Estimated by a model fitted to DFT

compound  symmetry  system  functional  result
theta-Al2O3  C2/m  Hf on Al's site next to Te on O's site  ML-predicted HSE06  binding energy for EF at midgap (energy released on pairing) 0.25 eV
4H-silicon carbide  -  complex formed by Ag on the Si site and Cl on the C site  ML-HSE06  binding energy for Ag(Si)′′ + Cl(C)^{•} ⇌ (Ag(Si)-Cl(C))′ (energy released on pairing) 3.95 eV